According to ML-optB86b-vdW, NaAg3Te6 [P-3m1] has a calculated density of 6.76 g/cm³.
At the ML-r2SCAN meta-GGA level, monoclinic TlH2TaO4 [#6] shows a mean sound velocity vm of 2.00 km/s.
According to ML-r²SCAN+rVV10, tetragonal CaZnTe2 [#122] (at 300 K) has an ω at 50% κph accumulation of 29.9 cm^-1.
At the ML-r²SCAN shifted to the HSE06 gap level, hexagonal LiMgNb3O6 [#182] shows a theoretical maximum power conversion efficiency of a 0.5 μm thick solar cell from direct absorption of 13.7 %.
At the ML-r²SCAN+rVV10 level, Nb3Si2Bi4Te15 [Pmmm] shows an absorptive part of the interband relative permittivity at 1.5 eV of 12.9.
According to ML-r²SCAN+rVV10 with HSE06 band edges, trigonal HfS2(0001) deposited on cubic InP(110) has a conduction-band edge of HfS2 above that of InP of -0.68 eV.
At the ML-r²SCAN shifted to the HSE06 gap level, trigonal IrVO2(SeO3) [#164] shows an optical absorption edge at 1 μm⁻¹ (direct transitions only) of 2.00 eV.
According to ML-r2SCAN meta-GGA, a (331)-oriented surface of Heusler Co2NbGa has an average surface stress (fxx + fyy)/2 (positive in tension) of 2.89 N/m.
At the ML-r2SCAN meta-GGA level, tetragonal CeTa4Ga8Pd2Pt2 [#115] shows a −ε1/ε2 at 633 nm of 0.01.
At the ML-r2SCAN meta-GGA level, Gd2Lu6Cd2Se13S [Pc] shows a C11 of 100 GPa.
At the ML-r2SCAN meta-GGA level, triclinic As3O3(BO3) [#2] shows a Young's modulus of elasticity of 28.1 GPa.
According to ML-r²SCAN+rVV10, Cr2Pd6Cu [P42/mnm] has a largest atomic magnetic moment of 3.16 μ_B.
At the ML-r2SCAN meta-GGA level, tetragonal Zr2AuGa [#139] shows an absorptive part of the interband relative permittivity at 2 eV of 13.0.
According to ML-r2SCAN meta-GGA, tetragonal Sn4Hg [#87] has an E_coh per atom of 2.53 eV atom⁻¹.
According to ML-r2SCAN meta-GGA, orthorhombic Sr6Mg7F26 [#71] (at 300 K) has an ω at 50% κph accumulation of 64.1 cm^-1.
At the ML-r²SCAN+rVV10 level, monoclinic VSF3 [#7] (at 300 K) shows a median velocity of the phonons responsible for heat conduction of 2.05 km/s.